Surrogate-model predictions

formula  theory  remark  work of separation [J/m²]
Pnnm Pd2B(010) on Fm-3m ThP(100)  ML-r2SCAN+rVV10  -  2.08
hexagonal YCu₅ (101̄0)/cubic InAs (110) interface  ML-r2SCAN+rVV10  this method failed a lab check: work of separation  1.79
hexagonal NbSe₂ (0001)/loellingite FeAs₂ (001) interface  ML-r2SCAN+rVV10  this method failed a lab check: work of separation  1.24
fcc Pt (100)/orthorhombic HfSi (210) interface  ML-r2SCAN+rVV10  -  4.94
orthorhombic BaPd (111)/β-FeSi₂ (010) interface  ML-r2SCAN+rVV10  this method failed a lab check: work of separation  2.08
film of Ga (010) on MgTiO₃ (101̄4)  ML-r2SCAN+rVV10  this method failed a lab check: a work of adhesion's change between two substrates  0.63
film of Al₃Sc (111) on WO₃ (1̄01)  ML-r2SCAN+rVV10  this method failed a lab check: a work of adhesion's change between two substrates  1.43
α-Ti₃SiC₂ (0001)/cubic HfRu (111) interface  ML-r2SCAN+rVV10  -  4.76
Pnnm Pd2B(110) on P63/mcm Ti5Si3(10-11)  ML-r2SCAN+rVV10  -  3.76
InSe (0001) (P6̄m2)/α-GaGeTe (0001) interface  ML-r2SCAN+rVV10  -  0.25
CsCl-type PrCd (100)/cubic HfW₂ (111) interface  ML-r2SCAN+rVV10  -  3.4
Ce(111) on YOF(0001) (rhombohedral oxyfluoride structure)  ML-r2SCAN+rVV10  this method failed a lab check: a work of adhesion's change between two substrates  0.8